crystal, functional, remark, work of separation [J/m²]
trigonal Tm2O2S (0001)/cubic LaZn (110) interface, ML-r²SCAN+rVV10, this method failed a lab check, 1.29
cubic CdF2 (110)/cubic YSb (100) interface, ML-r²SCAN+rVV10, this method failed a lab check, 1.45
cubic SiC2N4 (100)/hexagonal MoTe2 (0001) interface, ML-r²SCAN+rVV10, this method failed a lab check, 0.24
Cmcm VB(010) on C2/m AlNbO4(001), ML-r²SCAN+rVV10, this method failed a lab check, 2.20
rhombohedral RbSmS2 (10-14)/hexagonal WSe2 (0001) interface, ML-r²SCAN+rVV10, this method failed a lab check, 0.33
hcp Er (0001)/cubic Cs2SnCl6 (111) interface, ML-r²SCAN+rVV10, this method failed a lab check, 2.21
perovskite Ti3AlN (100)/hexagonal ZnO (10-10) interface, ML-r²SCAN+rVV10, this method failed a lab check, 2.64
hexagonal C (0001)/rock-salt ThGe (100) interface, ML-r²SCAN+rVV10, this method failed a lab check, 0.42
hexagonal K3P (0001)/tetragonal Rb2HgO2 (001) interface, ML-r²SCAN+rVV10, this method failed a lab check, 0.39
"SiO2 (101) [P4_12_12]/cubic ZrN (100) interface, lattice match 2", ML-r²SCAN+rVV10, this method failed a lab check, 2.40
Pm-3m KMgF3(100) on Fm-3m MnO(100), ML-r²SCAN+rVV10, this method failed a lab check, 1.41
cubic Laves phase LuIr2 (110)/orthorhombic TaNi3 (010) interface, ML-r²SCAN+rVV10, this method failed a lab check, 5.15